Formula, Space group, Method, Elastic modulus [GPa]
Zr2Sr2In3, Cmcm, ML-r²SCAN, 68
Al₃C₂Pt₃Ti₅, "I4mm, No. 107", ML-r²SCAN, 250
AuBi₃O₉Pr₂, "P4₂nm, No. 102", ML-r²SCAN+rVV10, 80
Dy₄Te₃Ti, "I4/mmm, No. 139", ML-r²SCAN, 91
C₃Ca₂Si₂Sr₂Zn₂, "R3̄m, No. 166", ML-r²SCAN, 81
LaWN2, Amm2, ML-PBEsol, 267
As₄BaCu₆, "I4/mmm, No. 139", ML-r²SCAN, 79
CAsO₂(OH)₂, "P2₁/c, No. 14", ML-r²SCAN+rVV10, 38.7